Properties predicted by machine learning for real and hypothetical materials (not first-principles results).

[ML-r2SCAN] Cu2Ba (201) surface (Pnma): WF = 2.35 eV
[ML-r2SCAN] MgGe2VO6 (P-1), V–Ge exchange defect, charge: 0: close anti-site pair energy = 1.21 eV
[an ML model of a dielectric-dependent hybrid + SOC] lead metastannate–lanthanum scandate heterointerface grown on NaNbO3(001) (remark: this method failed a lab check): valence-band edge of PbSnO3 above that of LaScO3 = 0.48 eV
[ML-r²SCAN+rVV10] TaTe2 (tantalum ditelluride) (P63/mmc): average linear thermal expansion coefficient at 300 K = 11.1 10⁻⁶/K
[ML-r²SCAN+rVV10] Ba8NiPt3 (R-3m): estimated Eg = 0.00 eV
[ML-r²SCAN with HSE06 band edges] Ca3Al2(SeO3)6 (C2), selenium antisite on the aluminum site (remark: further charges may be stable): (+/0) thermodynamic transition level above the valence band edge = 2.79 eV
[ML-r²SCAN+rVV10 with HSE06 band edges] tin(100)/ML gallium selenide contact (remark: this method failed a lab check): n-type Schottky barrier height = 0.86 eV
[ML-HSE06 + SOC] Ge0.40625Si0.59375–Al0.6875In0.3125P heterointerface grown on Si0.875Ge0.125(110) (remark: this method failed a lab check): conduction-band edge of In0.3125Al0.6875P above that of Si0.59375Ge0.40625 = -0.07 eV
[ML-r²SCAN+D3] amorphous gallium-germanium-antimony-selenium (6 at.% Ga, 4 at.% Ge, 6 at.% Sb and 84 at.% Se) (remark: a learned potential made the glass): E_form = -0.07 eV atom⁻¹
[ML-r2SCAN] KSc3O5 (Pnma): static dielectric constant = 16.3
[ML-r²SCAN+rVV10] CdGaSiAs3 (Cm): formation energy = -0.23 eV atom⁻¹
[ML-r²SCAN with HSE06's shift] amorphous Mo85Al15 oxynitride with 40% N (remark: a learned potential made the glass; this method failed a lab check): estimated Tauc band gap = 3.03 eV
[ML-r2SCAN] Sc2Pt2Ag (P4/mbm), Sc–Pt exchange defect, charge: 0: close anti-site pair energy = 2.48 eV
[ML-r²SCAN+rVV10] Ge9H8N3O5SV (P21/m): estimated Eg = 1.37 eV
[ML-r2SCAN] a-ZrO2–crystalline Mo3Be interface (remark: a learned potential made the glass; this method failed a lab check): eWF = 3.93 eV
[ML-r2SCAN] SrSn2O5 (110) surface (Cmcm): IP = 6.01 eV